Estimated by a model fitted to DFT

At the estimated HSE06 level, the H_i-Mn_i pair in monoclinic HfO2 shows a neutral-state association energy of 2.13 eV.

According to ML-predicted HSE06, an empty La lattice site as a nearest neighbour of a single In atom replacing La in hexagonal La2O3 [P-3m1] has a binding energy of the pair in charge state -5 of -0.44 eV.

According to ML-predicted HSE06, the nearest-neighbour pair of an extra H atom between lattice sites and one Cu atom in an interstitial position in c-Si has an energy lowering upon pairing, Cu_i(+1) + H_i(-1) → Cu_i–H_i(0) of 1.29 eV.

According to ML-estimated HSE06, a complex of Se substituting for N and an extra, interstitial Cu atom in hexagonal GaN has a binding energy (positive if they attract) (Se_N(+1) + Cu_i(+1) → Se_N–Cu_i(+2)) of -0.31 eV.

At the ML-HSE06 level, the As_Te-P_Cd pair in zinc-blende CdTe shows a binding energy (positive if they attract) (As_Te(-1) + P_Cd(+1) → As_Te–P_Cd(0)) of 0.68 eV.

According to ML-HSE06, interstitial Fe next to interstitial N in cuprite (Cu2O) has an association energy for Fe_i(+1) + N_i(-1) → Fe_i–N_i(0) of 1.37 eV.

At the surrogate HSE06 level, the first-neighbour pair formed by Sb at a site normally held by Sn and a single Si atom replacing Sn in rutile SnO2 shows a binding energy of the neutral pair of 0.11 eV.

According to ML-predicted HSE06, the Ga_Ti-S_O complex in rutile TiO2 has a defect-pair binding energy for Ga_Ti(-1) + S_O(+6) → Ga_Ti–S_O(+5) of 1 eV.

At the estimated HSE06 level, substitutional Nb on the Ca sublattice next to Si at a Ca site in CaF2 [Fm-3m] shows a fixed-charge binding energy (q = +5) of -0.86 eV.

According to surrogate HSE06, N on Al's site next to Nb on Al's site in 2H-AlN has a complex binding energy with E_F at mid-gap of 1.98 eV.

According to ML-predicted HSE06, arsenic replacing a gallium atom paired with a gallium vacancy in ZB GaAs has an association energy for As_Ga(+2) + v_Ga(-2) → As_Ga–v_Ga(0) of 1.36 eV.

According to ML-predicted HSE06, Ta on Ge's site next to interstitial H in hexagonal GeO2 has a binding energy (positive if they attract) (Ta_Ge(+1) + H_i(-1) → Ta_Ge–H_i(0)) of 1.85 eV.

According to estimated HSE06, Al substituting for Zn next to Ni in place of one Zn atom in zinc-blende ZnSe has a binding energy (positive if they attract) (between neutral defects) of 0.98 eV.

According to ML-HSE06, an interstitial Co atom in the first coordination shell of an interstitial Ni atom in 4H-SiC [P63mc] has a binding energy (positive if they attract) (Co_i(0) + Ni_i(0) → Co_i–Ni_i(0)) of 0.79 eV.

At the ML-estimated HSE06 level, interstitial N beside Mg in place of one In atom in bixbyite In2O3 shows a complex binding energy, Mg_In(-1) + N_i(+2) → Mg_In–N_i(+1) of 1.6 eV.

According to ML-HSE06, Zr substituting for Zn beside N replacing an O atom in InGaZnO4 [P2/m] (an ordered alloy) has a neutral-state association energy of 2 eV.

At the ML-HSE06 level, Ge on the Zr site paired with In in place of one Zr atom in monoclinic ZrO2 shows a binding energy (positive if they attract) (Ge_Zr(0) + In_Zr(0) → Ge_Zr–In_Zr(0)) of 0.47 eV.

According to ML-estimated HSE06, Fe substituting for Ga paired with Sr at a Ga site in β-Ga2O3 [C2/m] has a E_B (neutral) of 0.52 eV.

According to ML-HSE06, Cl at a site normally held by O as a nearest neighbour of the Ca-on-Y substitution in C-type Y2O3 has a neutral-state association energy of 5.17 eV.

According to ML-estimated HSE06, the V_O-Fe_i pair in zincite (ZnO) has a charge-conserving binding energy for v_O(+2) + Fe_i(+2) → v_O–Fe_i(+4) of -1.48 eV.

At the estimated HSE06 level, the Zn_Ti-Zr_Ti pair in tetragonal SrTiO3 shows a pair binding energy (Zn_Ti(0) + Zr_Ti(0) + h⁺ → Zn_Ti–Zr_Ti(+1)) of 0.18 eV.

At the surrogate HSE06 level, the first-neighbour pair formed by Be substituting for Zr and La on the Hf sublattice in HfZrO4 [Pc] (an ordered alloy) shows a pair binding energy (Be_Zr(0) + La_Hf(-1) → Be_Zr–La_Hf(-1)) of 1.44 eV.

At the estimated HSE06 level, the V_Mg-V_Mg complex in rock-salt MgO shows a binding energy when E_F lies at the valence band's top of 1.05 eV.

At the ML-predicted HSE06 level, W on Al's site next to interstitial Be in rhombohedral LaAlO3 shows a binding energy of the pair in charge state 0 of 0.96 eV.